| Formula | Space group | Theory | Poisson ratio |
|---|---|---|---|
| Sn₂RhZr₆ | P6̄2m, #189 | ML-DFT (r2SCAN) | 0.294 |
| AuAgNa₄As₂ | C2/m, #12 | ML-DFT (r2SCAN) | 0.259 |
| Mn₃Pt₄ScCa₂ | P4̄m2, #115 | ML-DFT (r2SCAN) | 0.348 |
| HfCs₂O₃ | Cmcm, #63 | ML-DFT (r2SCAN) | 0.323 |
| Al₃CuRh₂Mg₃ | P6̄2m, #189 | ML-DFT (r2SCAN) | 0.314 |
| GaNiCa₂O₅ | Ima2, #46 | ML-DFT (r2SCAN) | 0.300 |
| Hf4TiCuP2 | Cmcm | ML-DFT (r2SCAN) | 0.276 |
| Au₂AgPdMg₄ | R3̄m, #166 | ML-DFT (r2SCAN) | 0.324 |
| MgHo₂Si₂ | R3̄m, #166 | ML-DFT (r2SCAN) | 0.209 |
| Ni₃Al | P4/mmm, #123 | ML-DFT (r2SCAN) | 0.283 |
| Nd₆Hf₁₂SiNi₉Rh₅Au | I4̄m2, #119 | ML-DFT (r2SCAN) | 0.359 |
| Al₂Co₇Sc₃ | R3̄m, #166 | ML-DFT (r2SCAN) | 0.316 |
| Co₁₂Mn₈Sc₃Pm₉Ge | R3m, #160 | ML-DFT (r2SCAN) | 0.302 |
| Sr3Zn2In | Cmmm | ML-DFT (r2SCAN) | 0.235 |
| Cu₁₂Zr | C2, #5 | ML-DFT (r2SCAN) | 0.353 |
| V6AuIn | Pm-3 | ML-DFT (r2SCAN) | 0.265 |
| ZnCdSi₂P₄ | I4̄, #82 | ML-r2SCAN+rVV10 | 0.263 |
| Au₃Pt₃Mg₄Hf₈ | P6₃/mmc, #194 | ML-DFT (r2SCAN) | 0.318 |
| Ni₂PdTe₆ | P3̄1m, #162 | ML-r2SCAN+rVV10 | 0.303 |
| Ca5As3Cl | I4/mcm | ML-DFT (r2SCAN) | 0.235 |
| Sc5TaV2Sn2S10 | C2/m | ML-DFT (r2SCAN) | 0.251 |
| Sn₃MoV₆O₂₄ | R3, #146 | ML-DFT (r2SCAN) | 0.206 |
| C₂H₈MnP₁₀ | P2₁, #4 | ML-r2SCAN+rVV10 | 0.258 |
| PoAlSe | Fmmm | ML-DFT (r2SCAN) | 0.273 |
| BaY3Mg4 | P4/mmm | ML-DFT (r2SCAN) | 0.248 |
| Li2S2O7 | Pnma | ML-DFT (r2SCAN) | 0.247 |
| LiCs₂PO₄ | Pnma, #62 | ML-DFT (r2SCAN) | 0.299 |
| C14H10O8 | P-1 | ML-r2SCAN+rVV10 | 0.305 |
| Be8PtIn2 | Immm | ML-DFT (r2SCAN) | 0.244 |
| Ti2NbAl | F-43m | ML-DFT (r2SCAN) | 0.350 |
| In₂RhY₅ | Pbam, #55 | ML-DFT (r2SCAN) | 0.302 |
| CaAu6Si2 | P4/mmm | ML-DFT (r2SCAN) | 0.410 |